Surrogate-model predictions for known or invented materials.

Sr₆La₃Sc₃P₂O₁₈ (R3̄) by ML-r2SCAN+U -> mean electron mass 2.9 m_e
HgZn₂O₃ (R3̄m), Hᵢ defect by ML-r2SCAN with HSE06 band edges (remark: further charges may be stable) -> transition level above valence band (+1/0) 1.88 eV
K₃Ag₃As₂ (R3̄m) by ML-r2SCAN -> bulk modulus 25.5 GPa
CePt₄Ga (P4/mbm) by ML-PBEsol with spin–orbit coupling -> phonon-limited resistivity at 300 K 39.0 μΩ cm
(112̄1) Nb₂ReN₃ surface (P6̄2m) by ML-r2SCAN -> surface energy 2.08 J/m2
WNiRhIr (I4̄m2) by ML-r2SCAN -> estimated band gap 0.00 eV
junction between In₀.₁₂₅Al₀.₃₇₅Ga₀.₅N and In₀.₃₁₂₅Al₀.₆₂₅Ga₀.₀₆₂₅N, (101̄0) orientation, at the in-plane lattice constant of Al₀.₁₂₅Ga₀.₈₇₅N by ML-HSE06 with spin–orbit coupling (remark: this method failed a lab check) -> hole barrier from the first layer into the second -0.09 eV
Ag (Fm3̄m), single hafnium impurity atom by ML-r2SCAN -> heat of solution from its element 0.55 eV